However they are worded, all statements below give machine-learned estimates of the named method's results, not calculations or measurements. Some random noise has been added.

We report the estimated HSE06 association energy (energy released on pairing) for neutral defects for the nickel-nickel pair (Ni_Ge–Ni_Si) in zinc-blende Si0.5Ge0.5 (No. 216, ordered alloy phase) as -0.1 eV.
This section concerns Be on Ge's site next to C on Ge's site in diamond-cubic Ge (Fd-3m), whose binding energy (> 0 is attractive) for neutral defects in estimated HSE06 is about 0.28 eV.
The estimated HSE06 data give the total association energy (energy released when the vacancy and all dopants come together, all species neutral) for the vacancy-dopant cluster TeMgV in Si as 5.6 eV.
Within the estimated HSE06 approximation, the binding energy (positive if they attract) (between neutral defects) for the Zn$_{Si}$–Co$_{Si}$ complex in diamond cubic Si takes the value 0.6 eV.
Q: What is the estimated HSE06 neutral-interstitial binding energy for the defect in diamond-cubic Ge made by adding one B atom in an interstitial position to the dopant-decorated vacancy As2V? A: about 4.4 eV.
The estimated HSE06 data give the association energy (> 0 is attractive) for neutral defects for interstitial F next to interstitial Sc in diamond cubic Si (Fd-3m) as 1.23 eV.
When the vacancy-centred Al4V cluster in diamond-cubic Ge (Fd-3m) with the Ti_i defect attached is treated with estimated HSE06, the sequential binding energy (energy with which the preformed neutral cluster holds one further neutral interstitial) is 2.4 eV.
Applied to the (Au_Si + Niᵢ) complex in diamond cubic Si (Fd3̄m), estimated HSE06 gives the pair binding energy (energy released on pairing) for neutral pair from neutral constituents as 1.2 eV.
